Predictions of a model fitted to DFT for possibly hypothetical materials:

ML-r2SCAN+rVV10 run on Cu(001)/Mo₂N(101) interface (remark: this method failed a lab check) finished: work of separation = 3.0 J/m²
ML-r2SCAN+rVV10 run on Al(001)/Sc-terminated ScB₂(0001) interface (remark: this method failed a lab check) finished: work of separation = 3.0 J/m²
ML-r2SCAN+rVV10 run on Na(110)/W₂C(101) interface (remark: this method failed a lab check) finished: work of separation = 1.5 J/m²
ML-r2SCAN+rVV10 run on Cd(0001)/tetragonal zirconia-type HfO₂(101) interface (remark: this method failed a lab check) finished: work of separation = 0.5 J/m²
ML-r2SCAN+rVV10 run on Sn(100)/CuAlO₂(011̄2) interface (remark: this method failed a lab check) finished: work of separation = 0.6 J/m²
ML-r2SCAN+rVV10 run on Sn(100) on TaN-ended Ta2N(11−21) (ε-Fe2N structure) (remark: this method failed a lab check) finished: work of separation = 2.4 J/m²
ML-r2SCAN+rVV10 run on TiN(001) on SrHfO3(001) (orthorhombic perovskite structure) (remark: this method failed a lab check) finished: work of separation = 1.4 J/m²
ML-r2SCAN+rVV10 run on TiAl(101) on N-ended Ta2N(−12−11) (ε-Fe2N structure) (remark: this method failed a lab check) finished: work of separation = 3.7 J/m²
ML-r2SCAN+rVV10 run on Fe(110) on Sr-ended SrHfO3(010) (orthorhombic perovskite structure) (remark: this method failed a lab check) finished: work of separation = 1.2 J/m²
ML-r2SCAN+rVV10 run on Li(110)/LaB₆(111) interface (remark: this method failed a lab check) finished: work of separation = 1.5 J/m²
ML-r2SCAN+rVV10 run on Bi(0001)/LaAlO₃(112̄0) interface (remark: this method failed a lab check) finished: work of separation = 0.4 J/m²
ML-r2SCAN+rVV10 run on Pt(111) on Al-ended LiAlO2(101) (γ-LiAlO2 structure) (remark: this method failed a lab check) finished: work of separation = 1.5 J/m²
ML-r2SCAN+rVV10 run on CoAl(110)/TiAl-terminated Ti₃AlC(001) interface (remark: this method failed a lab check) finished: work of separation = 3.3 J/m²
ML-r2SCAN+rVV10 run on Pt(001)/CoSi(001) interface (remark: this method failed a lab check) finished: work of separation = 4.4 J/m²
ML-r2SCAN+rVV10 run on Sn(100)/WO₃(001) interface (remark: this method failed a lab check) finished: work of separation = 0.6 J/m²
ML-r2SCAN+rVV10 run on Al(111)/CaO(001) interface (remark: this method failed a lab check) finished: work of separation = 0.8 J/m²
ML-r2SCAN+rVV10 run on Sn(100)/ZnWO₄(010) interface (remark: this method failed a lab check) finished: work of separation = 0.4 J/m²
ML-r2SCAN+rVV10 run on TiN(001) on B-ended TaB2(0001) (aluminium diboride structure) (remark: this method failed a lab check) finished: work of separation = 2.1 J/m²
ML-r2SCAN+rVV10 run on Rh(111)/LiYF₄(101) interface (remark: this method failed a lab check) finished: work of separation = 0.5 J/m²
ML-r2SCAN+rVV10 run on V(110)/OsB₂(110) interface (remark: this method failed a lab check) finished: work of separation = 5.5 J/m²
ML-r2SCAN+rVV10 run on Zn(0001)/TaC(110) interface (remark: this method failed a lab check) finished: work of separation = 2.8 J/m²
ML-r2SCAN+rVV10 run on In(101)/corundum-type Al₂O₃(0001) interface (remark: this method failed a lab check) finished: work of separation = 0.7 J/m²
ML-r2SCAN+rVV10 run on Mo(110)/Hf-terminated SrHfO₃(101) interface (remark: this method failed a lab check) finished: work of separation = 1.8 J/m²
ML-r2SCAN+rVV10 run on Cr(110) on VB(111) (CrB structure) (remark: this method failed a lab check) finished: work of separation = 4.8 J/m²
ML-r2SCAN+rVV10 run on Ir(001) on TaN-ended Ta2N(11−21) (ε-Fe2N structure) (remark: this method failed a lab check) finished: work of separation = 5.7 J/m²
ML-r2SCAN+rVV10 run on Cu(111)/Sr-terminated SrHfO₃(010) interface (remark: this method failed a lab check) finished: work of separation = 0.9 J/m²
ML-r2SCAN+rVV10 run on Ga(010) on CaO(110) (rock salt structure) (remark: this method failed a lab check) finished: work of separation = 1.5 J/m²
ML-r2SCAN+rVV10 run on Ni(001)/NaF(001) interface (remark: this method failed a lab check) finished: work of separation = 0.4 J/m²
ML-r2SCAN+rVV10 run on Cu(111) on TiSi(210) (FeB structure) (remark: this method failed a lab check) finished: work of separation = 3.0 J/m²
ML-r2SCAN+rVV10 run on Cu(001)/Al-terminated Ti₂AlN(0001) interface (remark: this method failed a lab check) finished: work of separation = 3.5 J/m²
ML-r2SCAN+rVV10 run on Zr(0001)/Ti-terminated CaTiO₃(010) interface (remark: this method failed a lab check) finished: work of separation = 2.8 J/m²
ML-r2SCAN+rVV10 run on TiAl(101)/GaN(112̄0) interface (remark: this method failed a lab check) finished: work of separation = 2.7 J/m²